Output of a DFT surrogate for materials that may not exist.

With ML-r2SCANh, we obtain for La2AlN3 [C2/c, monoclinic] a static dielectric constant of 34.2.
With ML-r2SCAN+U, we obtain for ZnMnF6 [Pbcm] a static dielectric constant of 7.0.
With ML-HSE06, we obtain for Fr2In5Ag3Mo6O28 [P2/c, monoclinic] a static dielectric constant of 11.2.
With ML-r2SCAN and r2SCAN+rVV10, we obtain for Cs4Pt2OCl10 [I4/mmm] a static dielectric constant of 5.42.
Calculations on Ni8PtGa18S36 [C2/m, monoclinic] with ML-r2SCAN and r2SCAN+rVV10 yield a static dielectric constant of 10.4.
With ML-r²SCAN, we obtain for CuHf2O5 [Pc, monoclinic] a static dielectric constant of 19.3.
Calculations on C12H12O7 [P-1, triclinic] with ML-r2SCAN and r2SCAN+rVV10 yield a static dielectric constant of 4.16.
With ML-r²SCAN, we obtain for Rb3IrO5 [Cmcm, orthorhombic] a static dielectric constant of 9.0.